{"compound": "Rb2Al2Sb2O7", "space_group": "P-3m1, No. 164", "method": "ML-hybrid DFT (HSE06)", "high-frequency dielectric constant ε∞": 2.89}
{"compound": "FeTaTe3", "space_group": "P21/m, No. 11", "system": "neutral V_Ta, Ta-rich", "method": "ML-r²SCAN+rVV10", "E_form [eV]": 2.65}
{"compound": "FePtAsO6", "space_group": "P-31c", "method": "ML-r²SCAN+U and HSE06", "total (electronic + ionic) dielectric constant": 16.7}
{"compound": "W3Sn2", "space_group": "Pmma, No. 51", "method": "ML-DFT (r2SCAN)", "ΔHf [eV atom⁻¹]": 0.18}
{"compound": "Sr6TeS5", "space_group": "C2/m", "method": "ML-r²SCAN and r²SCAN+rVV10", "high-frequency dielectric constant ε∞": 4.52}
{"compound": "SrScNpO6", "space_group": "P-31c", "system": "Np vacancy, in the growth that favours it most", "method": "ML-r²SCAN with HSE06 band edges", "remark": "further charges may be stable", "E_form (EF at midgap) [eV]": 6.71}
{"compound": "junction between InAs0.875P0.125 and AlAs, strained to InP (001)", "method": "ML-HSE06+SOC", "remark": "this method failed a lab check", "conduction band offset of AlAs with respect to InAs0.875P0.125 [eV]": 0.74}
{"compound": "amorphous Si–B–O–N (25.4 at.% Si, 12 at.% B, 50.1 at.% O and 12.5 at.% N)", "method": "ML-DFT (r2SCAN)", "remark": "a learned potential made the glass", "DC dielectric constant": 4.27}
{"compound": "Y2W3O10(TeO3)2", "space_group": "C2/c", "method": "ML-r²SCAN+rVV10", "ΔHf [eV atom⁻¹]": -2.46}
{"compound": "amorphous PLaO4 on 4H-SiC", "method": "ML-r²SCAN with hybrid band edges", "remark": "a learned potential made the glass; this method failed a lab check", "conduction band offset of PLaO4 with respect to 4H-SiC [eV]": 2.64}
{"compound": "RuAl(110)/lithiophosphate-type Li3PO4(110) interface", "method": "ML-r²SCAN+rVV10 with HSE06 band edges", "n-type barrier height [eV]": 4.46}
{"compound": "KNaZnS2(10-1) surface", "space_group": "C2/c, No. 15", "system": "from the bulk band edges", "method": "ML-r²SCAN+rVV10", "IP [eV]": 4.35}